Estimates from a network trained on simulations for known or invented materials (not first-principles results):

We ran ML-r2SCAN+rVV10 on Bi2Ga3Sc5Cs6Te6Se12 (space group P1) and found that its conduction-band effective mass is 1.1 m_0.

When Cmc21 MoP2(111) on P-3m1 PdTe2(0001) is calculated with ML-r2SCAN+rVV10 (remark: this method failed a lab check), the work of separation (WoS) is 1.2 J/m².

When a V(100) contact to MoSi2N4 monolayer is calculated with ML-r2SCAN+rVV10, the rigid work of separation is 1.2 J/m².

When Pd3B/InP(001) is calculated with ML-r2SCAN with HSE06 band edges (remark: this method failed a lab check), the Φ_Bn is 0.4 eV.